Estimated by a model fitted to DFT

surrogate HSE06 run on alpha-Al2O3 (R-3c), complex of the Cr interstitial and one Fe atom in place of a host Al atom at nearest-neighbour separation (remark: shallow levels aren't counted) finished: thermodynamic charge transition level (-1/-2) from the valence band = 7.41 eV
ML-predicted HSE06 run on β-Si3N4, first-neighbour pair formed by a single Cr interstitial and O occupying one N site (remark: shallow levels aren't counted) finished: position of the -1/-2 level above the VBM = 4.75 eV
ML-predicted HSE06 run on ferroelectric orthorhombic HfO₂, silicon on the oxygen site adjacent to interstitial vanadium (remark: shallow levels aren't counted) finished: (+/0) charge transition level above the VBM = 3.52 eV
ML-estimated HSE06 run on low quartz (SiO2), substitutional Mg on the Si site immediately neighbouring interstitial Cu (remark: shallow levels aren't counted) finished: transition level above valence band (+2/+1) = 0.37 eV
ML-estimated HSE06 run on monoclinic ZrO2, one Cu atom in place of a host Zr atom immediately neighbouring a single Ca atom replacing Zr (remark: shallow levels aren't counted) finished: transition level for 0/-1 relative to the VBM = 0.9 eV
estimated HSE06 run on rutile SnO2, complex of a Mg_Sn substitution and Re at a Sn site (remark: shallow levels aren't counted) finished: transition level above valence band (+1/0) = 2.51 eV
ML-predicted HSE06 run on 3C-SiC, one Mn atom in an interstitial position next to Ge occupying one Si site (remark: shallow levels aren't counted) finished: ε(+3/+2) referenced to the valence band edge = 0.12 eV
ML-HSE run on wurtzite GaN (P63mc), P on N's site next to interstitial vanadium (V, which isn't a vacancy) (remark: shallow levels aren't counted) finished: (+1/0) thermodynamic transition level above the valence band edge = 2.94 eV
estimated HSE06 run on Hf0.5Zr0.5O2 in hafnia's polar orthorhombic form, with Hf and Zr in alternate (001) planes, one O atom in an interstitial position next to substitutional Hf on the Zr site (remark: shallow levels aren't counted) finished: thermodynamic charge transition level (0/-2) from the valence band = 2.25 eV
estimated HSE06 run on crystalline InGaZnO4, with Ga and Zn ordered in rows, N substituting for O paired with substitutional Zn on the Ga sublattice (remark: shallow levels aren't counted) finished: energy of the -1/-2 transition above the valence band top = 2.81 eV
ML-HSE06 run on zircon, ZrSiO4, nearest-neighbour configuration of a single Cl atom replacing O and Cl occupying one O site (remark: shallow levels aren't counted) finished: 0/-2 charge-state transition energy above the VBM = 6.14 eV
estimated HSE06 run on cubic diamond (C), complex of a zinc atom occupying a carbon site and a hydrogen atom at an interstitial site (remark: shallow levels aren't counted) finished: ε(+1/0) referenced to the valence band edge = 0.71 eV
ML-estimated HSE06 run on antiferrodistortive SrTiO3, nearest-neighbour configuration of one Mn atom in place of a host Sr atom and an interstitial Ni atom (remark: shallow levels aren't counted) finished: transition level for -1/-2 relative to the VBM = 3.34 eV
ML-estimated HSE06 run on rhombohedral LaAlO3, 1NN complex of one Ca atom in place of a host Al atom with Be substituting for Al (remark: shallow levels aren't counted) finished: ε(+2/+1) referenced to the valence band edge = 0.31 eV
surrogate HSE06 run on α-quartz GeO2, missing O atom next to a Li interstitial (remark: shallow levels aren't counted) finished: location of ε(+3/+1) above the valence band edge = 2.01 eV
estimated HSE06 run on zinc-blende InP, Ba substituting for In next to Sr at an In site (remark: shallow levels aren't counted) finished: 0/-1 charge-state transition energy above the VBM = 0.49 eV
ML-predicted HSE06 run on rock-salt MgO, substitutional Ni on the Mg site with the Mg monovacancy as its nearest neighbour (remark: shallow levels aren't counted) finished: E(+2/+1) − E_VBM = 0.18 eV
estimated HSE06 run on wurtzite AlN, Y_Al-Zn_Al pair (remark: shallow levels aren't counted) finished: 0/-1 level, VBM-referenced = 1.02 eV
surrogate HSE06 run on bixbyite In2O3, Hf on In's site next to Si on O's site (remark: shallow levels aren't counted) finished: transition level above valence band (+7/+5) = 1.03 eV
ML-HSE06 run on litharge-type SnO, complex of carbon at a tin site and niobium replacing a tin atom (remark: shallow levels aren't counted) finished: ε(+3/+1) above the valence band maximum = 0.04 eV
surrogate HSE06 run on 2H-WSe2 (P63/mmc), germanium replacing a tungsten atom next to rhenium on the tungsten site (remark: shallow levels aren't counted) finished: thermodynamic 0/-1 level above the valence band = 0.35 eV
surrogate HSE06 run on hexagonal La2O3, Fe-on-La substitution and a vacant O site on neighbouring sites (remark: shallow levels aren't counted) finished: thermodynamic charge transition level (+2/+1) from the valence band = 2.44 eV
surrogate HSE06 run on zinc-blende ZnS, Cu_Zn-Lu_Zn pair (remark: shallow levels aren't counted) finished: ε(+1/0) referenced to the valence band edge = 0.48 eV
estimated HSE06 run on wurtzite ZnO, complex of Y replacing a Zn atom and an extra, interstitial Cr atom (remark: shallow levels aren't counted) finished: ε(+3/+2) − E_V = 0.91 eV